Estimated by a model fitted to DFT

formula; symmetry; case; method; migration barrier [eV]
polar orthorhombic HfO2; Pca2_1; diffusion of interstitial vanadium, neutral; ML-estimated r2SCAN; 2.33
GeO2; P42/mnm; Ga migration by the interstitial mechanism, rutile, charge +1; ML-predicted HSE06; 0.65
InP; -; diffusion of interstitial Ni, +2 charge state; ML-predicted r2SCAN; 0.99
C; Fd-3m; Li migration by the vacancy mechanism, diamond-cubic, on C's site, paired with a vacancy of C, charge -1; estimated r2SCAN; 7.45
anatase TiO2; I4_1/amd; diffusion of interstitial W, +2 charge state; surrogate r2SCAN; 1.74
fluorite-type NiSi2; Fm-3m; diffusion of Si-site Ga via Si vacancies; ML-estimated r2SCAN; 1.76
Y2O3; Ia-3; P migration by the interstitial mechanism, bixbyite, charge +5; ML-predicted r2SCAN; 2.6
β-Ga2O3; C2/m; diffusion of O-site P via O vacancies, -1 charge state; surrogate r2SCAN; 3.81
wurtzite BeO; P6_3mc; diffusion of O-site N via O vacancies, neutral; estimated r2SCAN; 4.72
ordered crystalline ZnGaInO4; P2/m; diffusion of interstitial Ta, +2 charge state; ML-estimated HSE06; 1.19
ordered zinc-blende In0.5Ga0.5As; P-4m2; diffusion of interstitial Sn, neutral; surrogate r2SCAN; 0.6
β-Si3N4; P6_3/m; diffusion of interstitial Sb, +3 charge state; ML-estimated HSE06; 0.35
ZnSe; -; diffusion of interstitial Ru, +1 charge state; ML-HSE06; 0.65
bixbyite Sc2O3; Ia-3; diffusion of interstitial Mo, +2 charge state; ML-predicted HSE06; 2.18
Ni; -; diffusion of Ni-site Sr via Ni vacancies; ML-estimated r2SCAN; 1.79
bulk 2H-WS2; P6_3/mmc; diffusion of interstitial Be, +2 charge state; ML-predicted r2SCAN; 0.62
zinc-blende BN; F-43m; diffusion of interstitial Lu, +3 charge state; surrogate r2SCAN; 2.75
fluorite-type CaF2; Fm-3m; diffusion of interstitial Si, +2 charge state; ML-r2SCAN; 1.46
GaSb; -; diffusion of interstitial F, -1 charge state; ML-estimated HSE06; 0.89
CdTe; -; diffusion of Te-site O via Te vacancies, neutral; ML-HSE06; 1.86
rhombohedral TaLiO3; R3c; diffusion of interstitial Na, +1 charge state; ML-predicted r2SCAN; 1.75
Si; -; diffusion of Si-site Ta via Si vacancies, -2 charge state; ML-predicted HSE06; 2.11
C54 TiSi2; Fddd; diffusion of Si-site Ru via Si vacancies; estimated r2SCAN; 1.46
3C-SiC; F-43m; diffusion of C-site Bi via C vacancies, -2 charge state; surrogate HSE06; 5.04